Machine-learning estimates, not calculations

We ran ML-estimated HSE06 on Ag occupying one Be site adjacent to a vacancy left by a missing O atom in wurtzite BeO (remark: shallow levels aren't counted) and found that its transition level below conduction band (-1/-2) is 0.89 eV.